crystal & functional & remark & formation energy [eV/atom] \\
\hline
amorphous Hf60Ti23La11Nb6 oxide & ML-r²SCAN+rVV10 & a learned potential made the glass & -3.61 \\